Mn₆Nb₁₂Ge₂C (#40) | ML-r2SCAN | shear modulus: 88 GPa
amorphous Ge31Sb21Te35S13 | ML-r²SCAN+D3 (remark: a learned potential made the glass) | formation energy: 0.0 eV/atom
amorphous Zr68Fe16Ti7Si9 | ML-r2SCAN (remark: a learned potential made the glass; the modulus is about 15% above a fully relaxed glass's) | Young's modulus: 80 GPa
F-43m ZnSe(110) on P4/nmm LaCuOSe(100) | ML-r²SCAN+rVV10 with HSE06 band edges | valence offset (film less substrate): -0.8 eV
KLi₂ErI₆ (#5) | ML-r²SCAN+rVV10 | bulk modulus: 14 GPa
PbTi₀.₂₅Sn₀.₇₅O₃/PbTiO₃ interface grown on GdScO₃(001) | an ML model of a dielectric-dependent hybrid + SOC (remark: this method failed a lab check) | electron barrier from the first layer into the second: -0.5 eV
post-perovskite CaPtO₃(110) covered by rhombohedral LaSb₅O₁₂(101̄4) | ML-r²SCAN+rVV10 with HSE06 band edges | valence offset (film less substrate): -1.5 eV
Na₃SbO₃ (#217), Cl-for-O substitution (Cl_O) | ML-HSE06 (remark: further charges may be stable) | transition level above valence band (0/-1): 2.9 eV
Al₃Si/a-ZrO₂ | ML-r2SCAN (remark: a learned potential made the glass) | unrelaxed work of separation: 2.3 J/m²
monolayer ZrSe₃ on a Bi(0001) electrode | ML-r²SCAN+rVV10 | unrelaxed work of separation: 0.5 J/m²
amorphous Si60Ti33Al7 oxide | ML-HSE06 (remark: a learned potential made the glass) | predicted gap with tail states: 4.6 eV
Sr₃Cr₂O₈ (#5), (301̄) facet, from the bulk band edges | ML-HSE06 | ionization energy: 5.8 eV
CsIn₃F₁₀ (#186) | ML-r2SCAN (remark: without LO-TO splitting) | highest zone-center phonon: 585 cm⁻¹
NdCrSeO₆ (#163), (0001) facet | ML-r²SCAN+U+rVV10 (remark: 4f levels left out) | ionization energy: 3.8 eV
monoclinic HgCdO₂(111̄) covered by rhombohedral MgTiO₃(011̄2), lattice match 2 | ML-r²SCAN+rVV10 with HSE06 band edges | valence offset (film less substrate): -1.0 eV
SrGa₄Se₇ (#7) | ML-r²SCAN+rVV10 | shear modulus: 16 GPa